Machine-learning estimates for known or invented materials:

| Formula | Symmetry | System | Theory | Remark | Result |
|---|---|---|---|---|---|
| Zr3Rh2Pt2P4 | P-3m1 | - | ML-r2SCAN meta-GGA | - | formation energy per atom -1.16 eV/atom |
| triclinic ZrFeF6(01-1) surface | P-1 | - | ML-r2SCAN+U | - | γ_surf 0.35 J m⁻² |
| amorphous Si43La43Ta14 oxide | - | - | ML-r2SCAN meta-GGA | a learned potential made the glass | energy of formation -3.31 eV/atom |
| Rb2CaH4 (001)/GeO2 (10-10) (P3221) heterointerface | - | - | ML-r2SCAN+rVV10 with HSE06 band edges | - | VBO (film − the substrate) 1.92 eV |
| triclinic ZrHf7O16 | P-1 | - | ML-HSE06 hybrid DFT | - | predicted band gap Eg 5.67 eV |
| K2SbF5 | Cmcm | (010) surface | ML-r2SCAN meta-GGA | - | VBM depth below vacuum 5.92 eV |
| Sc12AlRu4Au7 | I4/mmm | - | ML-DFT (PBEsol) | - | bulk resistivity at room temperature 23.1 uOhm cm |
| GaSb–In0.4375Al0.5625As0.5Sb0.5 heterointerface grown on InP(110) | - | - | ML-HSE06 + SOC | this method failed a lab check | CBO (second layer − the first layer) 0.01 eV |
| Zr3Ir on InGaP2(110) | - | - | ML-r2SCAN meta-GGA | - | specific interface energy γi -0.74 J m⁻² |
| In0.3125Ga0.6875As/In0.5Ga0.5As on InAs0.5625P0.4375(001) | - | - | ML-HSE06 + SOC | this method failed a lab check | CBO (second layer − the first layer) 0.01 eV |
| amorphous Mg50Zn31Ga19 oxide | - | - | ML-r2SCAN+rVV10 | a learned potential made the glass | formation energy E_f -2.26 eV/atom |
| non-crystalline Ge33S15Se13Te39 | - | - | ML-r2SCAN with HSE06's shift | a learned potential made the glass; this method failed a lab check | predicted Tauc bandgap Eg 0.77 eV |
| BeHg4Te5 | P3m1 | - | ML-r2SCAN+rVV10 | without LO-TO splitting | highest phonon wavenumber at q = 0 (without LO–TO splitting) 455 cm^-1 |
| tetragonal Zn4CuMg5 | P4/mmm | - | ML-r2SCAN meta-GGA | - | predicted band gap Eg 0.00 eV |
| orthorhombic Pd2MgSm | Cmcm | - | ML-r2SCAN, quasi-harmonic to first order | - | direction-averaged linear expansion coefficient αL(300 K) computed with the r2SCAN functional 14.1 10⁻⁶/K |
| Ba2PbO4 (001)/MgTiO3 (01-12) heterointerface | - | - | ML-r2SCAN+rVV10 with HSE06 band edges | - | VBO (film − the substrate) 0.17 eV |
| two-layer MoNI3 | - | - | ML-r2SCAN+rVV10 | this method failed a lab check | work of separation W_sep 0.216 J m⁻² |
| orthorhombic SrBa2As2(010) surface | Ibam | - | ML-r2SCAN meta-GGA | - | VBM depth below vacuum 2.89 eV |
| monoclinic Fe2OS2 | C2/m | at 300 K | ML-r2SCAN+rVV10 | - | monoisotopic lattice thermal conductivity 5.9 W/(m·K) |
| Ti3Cr2Ga6 | Pmmn | (111) surface | ML-r2SCAN meta-GGA | - | γ_surf 1.65 J m⁻² |
| rhombohedral HfSnB2O6 | R-3 | - | ML-r2SCANh | - | formation energy per atom -2.67 eV/atom |
| β-Al1.5Ga0.5O3–β-Al0.5In0.25Ga1.25O3 heterointerface grown on β-In0.25Ga1.75O3(001) | - | - | an ML model of a dielectric-dependent hybrid + SOC | this method failed a lab check | CBO (second layer − the first layer) -0.99 eV |
| orthorhombic Hg2AgAsO4 | Pbam | at 300 K | ML-r2SCAN meta-GGA | - | monoisotopic lattice thermal conductivity 1.07 W/(m·K) |
| Hg0.3125Zn0.6875S0.3125Se0.6875/MgS on Ge(110) | - | - | ML-HSE06 + SOC | this method failed a lab check | VBO (first layer − the second layer) 1.72 eV |
| monoclinic Ga3SrLiS6 | Cc | - | ML-r2SCAN meta-GGA | - | hole effective mass 2.01 mₑ |
| non-crystalline Ti0.58Zr0.42O2 | - | - | ML-r2SCAN meta-GGA | a learned potential made the glass | static dielectric constant 27.6 |
| NaAlF4 (010)/CuGaS2 (101) heterointerface | - | - | ML-r2SCAN+rVV10 with HSE06 band edges | - | VBO (film − the substrate) -4.28 eV |
| rhombohedral Sn2Ir3Hf2(01-12) surface | R3m | - | ML-r2SCAN meta-GGA | - | work function φ 4.18 eV |
| rhombohedral RhAuSe2 | R-3m | Au on the Rh site | ML-r2SCAN with HSE06 band edges | further charges may be stable | trap level Et − Ev (0/−1) 0.64 eV |
| hexagonal SnTi4GeN2 | P-6m2 | - | ML-r2SCAN meta-GGA | - | formation energy per atom -1.22 eV/atom |
| R3c LiTaO3(11-20) on Pm-3m Ca3SnO(100) | - | - | ML-r2SCAN+rVV10 | this method failed a lab check | W_sep 1.41 J m⁻² |
| beta-In2S3 | - | substitutional C on the In site | ML-r2SCAN with HSE06 band edges | further charges may be stable | trap level Et − Ev (+1/0) 1.70 eV |